Predictions of a model fitted to DFT for possibly hypothetical materials.

Q: What does ML-r2SCAN+rVV10 and r2SCAN give for tetragonal silver zirconium telluride Ag4ZrTe4 (I-42m, no. 121)?
A: The max. longitudinal piezo coefficient d is 5 pC/N.

Task: estimate the ML-r2SCAN shifted to the HSE06 gap result for orthorhombic cadmium aluminum oxide CdAl2O4 (Pnma, no. 62).
Answer: birefringence at 589 nm 0.04

Q: What does ML-r2SCAN give for tetragonal Ni-In compound Ni8In (I4/mmm, no. 139)?
A: The intensity reflection coefficient at 633 nm is 67 %.

Q: What does ML-r2SCAN+rVV10 give for monoclinic rubidium tungsten sulfide RbWS5 (P21, no. 4)?
A: The single-crystal elastic constant C12 is 11 GPa.